Estimates, from a fitted model

ML-estimated band gap [electron volts]
Tl4Sn5Bi8S24 | 1.16
Mg3As3ClO10 | 5.21
BaLu2H6O7 | 5.21
CaAlSnH [P3m1] | 0.55
KZr1.6C0.4N3 | 2.57
Rb2GeBr3Cl2.76F0.24 | 2.72
GaRb9Se6 | 2.37
Cs3CeV2Se11 | 1.10
LiTlHgGeS4 | 2.40
Sb0.99As0.01OsSe | 0.70
Ge0.6Si0.4Te2 | 0.62
Ba6Na6Hf5S19 | 2.78
BH5C5ISnO2 | 2.74
Cs4HgSe3.6S0.4HO0.5 | 1.79
Al0.918Sn0.102In1.96Ga1.02N4 | 2.28
VRu1.8Au0.2S7 | 0.78